Rough figures, taken from calculations and perturbed at random.

For the energy difference (Ga site in the 3rd atomic plane of GaN minus main interface site) for the Ge-on-Al or Ge-on-Ga substitutional defect at the interface of Al$_{0.25}$Ga$_{0.75}$N on (0001) GaN (areal density 2.85 × 10¹⁴ cm⁻²), the approximate r2SCAN value is 0.07 eV.
[approximate r2SCAN] The energy at the Ge site in bulk Si$_{0.75}$Ge$_{0.25}$ relative to the main interface site for Si$_{0.75}$Ge$_{0.25}$ on (110) Si with Se substitution for either Ge or Si at the interface (areal density 1.19 × 10¹⁴ cm⁻²) (remark: the alloy is an ordered stand-in) is about -0.02 eV.
Q: What is the approximate HSE06 energy at the Al site in the second atomic layer of AlN relative to the main interface site for the Sc-on-Al or Sc-on-Ga substitutional defect at the interface of AlN on (0001) GaN (areal density 2.85 × 10¹⁴ cm⁻²)? A: 0.0 eV.
Question: For the Ge/Si$_{0.25}$Ge$_{0.75}$(001) heterojunction with an interfacial Ge or Si atom replaced by Sn (areal density 1.59 × 10¹⁴ cm⁻²) (remark: the alloy is an ordered stand-in), what is the energy at the Si site in the sixth atomic layer of Si$_{0.25}$Ge$_{0.75}$ relative to the main interface site in approximate r2SCAN? Answer: about 0.01 eV.
The predicted energy on the Si site in the first atomic layer of Si$_{0.5}$Ge$_{0.5}$ relative to the main interface site for Zn in place of Ge or Si at the interface of Si0.5Ge0.5 on Si(110) (1.19×10¹⁴ per cm²) (remark: the alloy is an ordered stand-in), using approximate r2SCAN, is about 0.2 eV.
Here the energy on the Ga site in the first atomic layer of GaN relative to the main interface site for B in place of Ga or In at the interface of In0.25Ga0.75N on GaN(0001) (2.85×10¹⁴ per cm²) is given by approximate r2SCAN as 0.56 eV.
With exchange and correlation described by approximate r2SCAN, the energy on the substitutional site in the interior of Ge relative to the main interface site for the Ge/Si$_{0.25}$Ge$_{0.75}$(001) heterojunction with an interfacial Ge or Si atom replaced by P (areal density 1.59 × 10¹⁴ cm⁻²) (remark: the alloy is an ordered stand-in) is 0.15 eV.
Next is Sb in place of Ge or Si at the interface of Si0.5Ge0.5 on Si(001) (1.69×10¹⁴ per cm²) (remark: the alloy is an ordered stand-in), where approximate r2SCAN puts the energy at the substitutional site in the second Si atomic layer relative to the main interface site at about 0.03 eV.
Q: What is the approximate HSE06 E(interstitial in Si$_{0.5}$Ge$_{0.5}$ bulk) − E(main interface site) for the Si$_{0.5}$Ge$_{0.5}$/Si(111) heterojunction with O incorporated interstitially at the interface (areal density 1.95 × 10¹⁴ cm⁻²) (remark: the alloy is an ordered stand-in)? A: 0.0 eV.
Approximate r2SCAN | Mn substituting for Al, Ga or In at the In$_{0.5}$Al$_{0.5}$As/In$_{0.5}$Ga$_{0.5}$As(001) interface (areal density 1.44 × 10¹⁴ cm⁻²) | energy at the Ga site in the second atomic layer of In$_{0.5}$Ga$_{0.5}$As relative to the main interface site | about 0.02 eV
With approximate r2SCAN, the energy change on moving the impurity from the main interface site to the gallium site in the eighth atomic layer of GaAs for the Si-on-Al or Si-on-Ga substitutional defect at the interface of Al$_{0.5}$Ga$_{0.5}$As on (001) GaAs (areal density 1.56 × 10¹⁴ cm⁻²) is 0.00 eV.
When the O-on-As or O-on-P substitutional defect at the interface of In$_{0.5}$Ga$_{0.5}$As on (001) InP (areal density 1.43 × 10¹⁴ cm⁻²) is treated with approximate HSE06, the energy at the As site in bulk In$_{0.5}$Ga$_{0.5}$As relative to the main interface site is 0.2 eV.
For the energy at the P site in bulk In$_{0.5}$Ga$_{0.5}$P relative to the main interface site for O in place of P at the interface of In0.5Al0.5P on In0.5Ga0.5P(001) (1.55×10¹⁴ per cm²), the approximate HSE06 value is about 0.87 eV.
For the Si/Si$_{0.75}$Ge$_{0.25}$(001) heterostructure with Sn replacing an interfacial Ge or Si atom (areal density 1.66 × 10¹⁴ cm⁻²) (remark: the alloy is an ordered stand-in), we find the approximate HSE06 energy at the substitutional site in the second Si atomic layer relative to the main interface site to be -0.01 eV.
According to approximate r2SCAN, the energy at the Ge site in bulk Si$_{0.75}$Ge$_{0.25}$ relative to the main interface site for the Si/Si$_{0.75}$Ge$_{0.25}$(001) heterostructure with Ga replacing an interfacial Ge or Si atom (areal density 1.66 × 10¹⁴ cm⁻²) (remark: the alloy is an ordered stand-in) equals 0.1 eV.
Turning to the Te-on-As or Te-on-P substitutional defect at the interface of In$_{0.5}$Ga$_{0.5}$P on (001) GaAs (areal density 1.56 × 10¹⁴ cm⁻²), the approximate r2SCAN energy on the As site in the first atomic layer of GaAs relative to the main interface site amounts to -0.03 eV.
The approximate r2SCAN total energy with the impurity replacing P in the fourth atomic layer of InP minus that with it at the main interface site for the N-on-As or N-on-P substitutional defect at the interface of In$_{0.5}$Al$_{0.5}$As on (001) InP (areal density 1.43 × 10¹⁴ cm⁻²) is about 0.31 eV.
As for the Be-on-Al or Be-on-In substitutional defect at the interface of In$_{0.5}$Al$_{0.5}$As on (001) InP (areal density 1.43 × 10¹⁴ cm⁻²), the relative energy ΔE (substituting for In in InP atomic layer 7, main interface site = 0) with approximate r2SCAN comes out at 0.10 eV.
